Approximate values from a learned model for known or invented materials (not simulated directly).

formula & symmetry & case & theory & remark & result \\
\hline
Nb$_4$O$_5$(201) [P4$_2$/nmc]/arsenic pentoxide (101) [P2$_1$2$_1$2$_1$] & - & - & ML-r2SCAN+rVV10 with HSE06 band edges & this method failed a lab check & n-SBH 0.31 eV \\
LuRh$_2$(111) [Fd-3m]/rubidium telluride (111) [Fm-3m] & - & - & ML-r2SCAN+rVV10 with HSE06 band edges & this method failed a lab check & n-SBH 0.12 eV \\
In$_{0.0625}$Al$_{0.0625}$Ga$_{0.875}$N/gallium nitride heterojunction on a (10−10) In$_{0.1875}$Al$_{0.8125}$N substrate & - & - & ML-HSE06+SOC & this method failed a lab check & band offset CBM(GaN) − CBM(In$_{0.0625}$Al$_{0.0625}$Ga$_{0.875}$N) 0.10 eV \\
a-B$_{23}$C$_{33}$N$_{10}$Si$_{34}$ (mass density 2.071 g cm⁻³) & - & - & ML-r2SCAN+rVV10 & a learned potential made the glass & energy of formation 0.14 eV atom⁻¹ \\
V$_2$SiO$_6$ & P2$_1$/m, #11 & (103) slab, from the bulk band edges & ML-r2SCAN+U & - & ionization potential 6.78 eV \\
LaSn$_2$Sb & P4/mmm, #123 & - & ML-r2SCAN+rVV10 & without LO-TO splitting & maximum zone-center phonon frequency (no LO-TO splitting) 148 cm⁻¹ \\
Co4Be3B & P4/mmm & B migration by the vacancy mechanism, path: the easiest & ML-r2SCAN on a learned potential's paths & - & migration energy ΔE$_m$ 2.49 eV \\
MoO3 & P63 & - & ML-HSE06 hybrid DFT & - & ε$_∞$ 4.92 \\
La$_2$BiO$_2$(103) [I4/mmm]/germanium dioxide (100) [P4$_2$/mnm] & - & - & ML-r2SCAN+rVV10 with HSE06 band edges & this method failed a lab check & n-SBH -0.12 eV \\
LaP5O14 & Pmna & - & ML-r2SCAN meta-GGA & - & predicted VBM–CBM gap 5.98 eV \\
MnCo$_2$CuAl$_4$ & Cmmm, #65 & - & ML-r2SCAN meta-GGA & - & E$_f$ -0.38 eV atom⁻¹ \\
amorphous Sr46As37Mg17 oxide & - & - & an ML model of a learned potential & - & mass density 4.11 g/cm3 \\